# Machine-learning estimates for known or invented materials

Compound	Symmetry	Case	Theory	Remark	Result
amorphous Sn75Ge13S12	-	-	ML-r²SCAN+rVV10	a learned potential made the glass	energy of formation 0.08 eV/atom
Nb6Sr5MnO24	P-1	-	ML-DFT-r2SCAN	-	bulk modulus B0 108 GPa
titanium dioxide (TiO2)	Pnma	(1 0 0) surface	ML-RPBE	-	O adsorption energy (RPBE) 3.41 eV
Al2Ta2Na2Si2O13	P213	(1 0 0) surface	ML-DFT-r2SCAN	-	ionization energy 6.47 eV